amorphous Si46Al45La9 oxide
functional: ML-r2SCAN
remark: a learned potential made the glass
energy of formation: -3.08 eV per atom

amorphous Al0.57Si0.43O1.493N0.148
functional: ML-r2SCAN
remark: a learned potential made the glass
estimated electronic gap counting tail states: 3.82 eV

W5Si3(110) (I4/mcm)/CaF2(111) (Fm-3m)
functional: ML-r2SCAN+rVV10
remark: this method failed a lab check
ideal work of separation (W_sep): 0.68 J m-2

Zn5InSi in P4/mmm, In and Zn on each other's sites, charge: 0
functional: ML-r2SCAN
swap energy ΔE_swap for two nearby atoms: 0.11 eV

ordered MgTe0.5Se0.5 in I-42d, (312) face
functional: ML-r2SCAN+rVV10
E_surf: 0.59 J m-2

amorphous SiO2/HfO2 stack with an oxide layer whose cations are 75% samarium and 25% lutetium
functional: ML-r2SCAN
remark: a learned potential made the glass; this method failed a lab check; the HfO2 is largely crystalline
ΔVth: -0.431 V

ZrSi2N4 in P2_1, at 300 K
functional: ML-r2SCAN+rVV10
isotopically pure lattice thermal conductivity: 16.0 W/(m·K)

Fe(110) contact to PtSe2 monolayer
functional: ML-r2SCAN+rVV10 with HSE06 band edges
remark: this method failed a lab check
barrier height ΦBn: 1.15 eV

Ba3Ge2B6S16 in R3m, neutral vacancy on the Ge sublattice, Ge-rich
functional: ML-r2SCAN
formation energy: 2.36 eV

KTaSiS5 in P-1
functional: ML-r2SCAN
κL (avg., isotopically pure, 300 K, r2SCAN-BTE): 1.16 W/(m·K)

Cr(110)–WSi2(101) interface
functional: ML-r2SCAN+rVV10
remark: this method failed a lab check
separation work: 4.17 J m-2

PdSi(011) (Pnma)/Si3Ge(210) (P-4m2) [diamond structure (310)]
functional: ML-r2SCAN+rVV10
remark: this method failed a lab check
ideal work of separation (W_sep): 2.18 J m-2

SiC9 in Pnnm, Si_i diffusion, path: the easiest
functional: ML-r2SCAN on a learned potential's paths
migration energy: 0.90 eV

bilayer ThLaBr6
functional: ML-r2SCAN+rVV10
remark: this method failed a lab check
work of adhesion (Wad): 0.243 J m-2

AlGaN2(10-10)/VPt3 interface
functional: ML-r2SCAN
interfacial energy σ: 1.64 J m-2

La4Si2O7Se3 in I4_1/amd, Eu at the La position, in the growth that favours it most
functional: ML-r2SCAN with HSE06 band edges
remark: further charges may be stable
formation energy with the Fermi level at midgap: -0.06 eV

Ta3Al2C(100) (P4_132)/Cu(100) (Fm-3m)
functional: ML-r2SCAN+rVV10
remark: this method failed a lab check
ideal work of separation (W_sep): 3.66 J m-2

Sr4CuO5 in C2/m
functional: ML-r2SCAN+rVV10
estimated electronic band gap: 1.41 eV

Y2Bi4TeSeO10 in P2_1
functional: ML-r2SCAN and r2SCAN+rVV10
clamped-ion dielectric permittivity ε(∞): 5.34

YAsTe in P4/nmm
functional: ML-r2SCAN
bulk modulus K: 68 GPa

amorphous 42.2Al2O3–43.8TiO2–14.1Ta2O5 (mol%)
functional: ML-r2SCAN+rVV10
remark: a learned potential made the glass
formation energy E_f: -3.20 eV per atom

CaTi2Al20 in Fd-3m
functional: ML-r2SCAN
remark: without LO-TO splitting
ω_max(Γ): 415 cm-1

ordered CuGa0.75Al0.25Se2 in P1
functional: ML-r2SCAN
hole effective mass: 0.75 m₀

La2SnO5 in Pnma
functional: ML-r2SCAN
remark: without LO-TO splitting
ω_max(Γ): 685 cm-1